Machine-learning estimates for materials that may not exist (not simulated directly):

Within ML-r²SCAN+rVV10, amorphous In4Ge59Se37 (remark: a learned potential made the glass) is found to have a volumetric mass density of 5.01 g/cc.
amorphous B44Si35Hf14Ta7 oxide was studied in ML-r²SCAN+rVV10 (remark: a learned potential made the glass), where its formation energy equals -2.88 eV per atom.
Within ML-r²SCAN+U, hexagonal Ba2Be2O7W (P-6, hexagonal) (remark: without LO-TO splitting) is found to have a highest optical phonon frequency at Γ of 996 cm⁻¹.
Within ML-r2SCAN, rhombohedral Ca3Gd4O9 (R3, rhombohedral) is found to have an electron effective mass m* of 0.70 m0.
Within ML-BEEF-vdW, on RPBE's structures, the (20-1) surface of monoclinic Ca3Se4 (C2/m, monoclinic) is found to have a BEEF-vdW hydrogen adsorption energy E_ads of 0.73 eV.
Within ML-r2SCAN, the (110) surface of tetragonal BiGaHg2Se4 (I-4, tetragonal) (from the bulk band edges) is found to have an ionization potential (IP) of 5.11 eV.
The (10-11) surface of hexagonal RhS (P-6m2, hexagonal) was studied in ML-RPBE, where its O adsorption energy (RPBE) equals 1.47 eV.
tetragonal AlB2Co5Hf2 (P4/mbm, tetragonal) was studied in ML-PBEsol, where its B_0 equals 230 GPa.
triclinic Hf6O13Sn (P-1, triclinic) was studied in ML-HSE06, where its predicted band-gap energy equals 3.28 eV.
Zn4In4As4SeS3 (Pmna) was studied in ML-r²SCAN+rVV10, where its electron effective mass m* equals 0.098 m0.
Within ML-r2SCAN, cubic F6GaKLiTl (F-43m, cubic) is found to have a hole eff. mass of 2.31 m0.
Within ML-r2SCAN, cubic Laves phase HoIr2 is found to have a plasma energy of 2.59 eV.
rhombohedral F2IK (R-3m, rhombohedral) was studied in ML-r2SCAN, where its hole eff. mass equals 3.19 m0.
Within ML-r²SCAN with HSE06 band edges, the interface between AuAl2 and AlGaN2(10-10) (remark: this method failed a lab check) is found to have a Φ_Bn of 1.75 eV.
Within ML-r²SCAN+rVV10, amorphous Ge3Se67Pb30 (remark: a learned potential made the glass) is found to have a formation energy of -0.21 eV per atom.
Within ML-r2SCAN, Ba2Zn3Si3 (P63/mmc) is found to have a plasma energy of 2.98 eV.
The (0001) surface of trigonal AsCuRa4S3 (P-3m1, trigonal) was studied in ML-r²SCAN+rVV10, where its ionization potential (IP) equals 2.78 eV.
the interface of β-(In0.125Ga0.875)2O3 with β-Al0.25In0.25Ga1.5O3, (010) orientation, at the in-plane lattice constant of β-Al0.5In0.5GaO3 was studied in an ML model of a dielectric-dependent hybrid with spin–orbit coupling (remark: this method failed a lab check), where its conduction band offset ΔE_c (positive if lower in β-In0.25Ga1.75O3) equals 0.20 eV.
the interface between Pd2As and c-BN(110) was studied in ML-r2SCAN, where its interfacial energy γ equals 3.72 J/m².
The (112) surface of RhIr5Ga2 (P4/mmm) was studied in ML-RPBE, where its H adsorption energy (RPBE) equals -0.46 eV.
monoclinic CeK2N4U (P2/m, monoclinic) was studied in ML-HSE06, where its predicted band-gap energy equals 2.43 eV.
Within ML-r2SCAN, orthorhombic Mn2O20Sr6Ta6Y (Cmmm, orthorhombic) is found to have a ΔH_f of -3.00 eV per atom.
Within ML-r²SCAN with HSE06 band edges, Mg on Se's site in MgBe3Se4 (P-43m) (in the growth that favours it most) (remark: further charges may be stable) is found to have an E_form (E_F at midgap) of 3.19 eV.
Within ML-r²SCAN with HSE06 band edges, the interface between TiC and 6H-SiC(0001) (remark: this method failed a lab check) is found to have a Φ_Bn of 0.93 eV.
HfSiS/PtSe2 monolayer was studied in ML-r²SCAN+rVV10 with HSE06 band edges (remark: this method failed a lab check), where its Φ_Bn equals 0.76 eV.
Within ML-r²SCAN+rVV10, amorphous Hf66Ti27La7 oxide (remark: a learned potential made the glass) is found to have an E-modulus of 136 GPa.
Within ML-r2SCAN, Hg2SrF6 (Cmce) is found to have a ΔH_f of -2.52 eV per atom.
Within ML-HSE06 on a learned potential's paths, Ag vacancy (V(Ag)) diffusion in orthorhombic Ag2NbS5Sn (Cmmm, orthorhombic) (ion charge: 1, path: the easiest) is found to have a diffusion barrier of 0.43 eV.
ZrSe2(0001) on a Bi2Se3(0001) substrate was studied in ML-r²SCAN+rVV10 with HSE06 band edges, where its valence band offset ΔE_v (positive if lower in Bi2Se3) equals -0.02 eV.
O vacancy (V(O)) diffusion in rhombohedral In4O8Ti (R3, rhombohedral) (ion charge: -2, path: the easiest) was studied in ML-r²SCAN on a learned potential's paths, where its diffusion barrier equals 0.89 eV.
Within ML-r²SCAN+U and PBEsol+U, tetragonal BaCo2Nb2O8 (I41/acd, tetragonal) is found to have a high-frequency dielectric constant ε_∞ of 4.45.
Within ML-r2SCAN, rhombohedral NaO3Ta (R-3c, rhombohedral) (calculated at 300 K) is found to have a lattice thermal conductivity κ_l in the absence of isotopic disorder of 5.5 W m⁻¹ K⁻¹.